Task: estimate the ML-r2SCAN+rVV10 with HSE06 band edges result for Ga(010) on HfO2(110) (polar orthorhombic hafnia structure).
Answer: Schottky barrier height for electrons 2.34 eV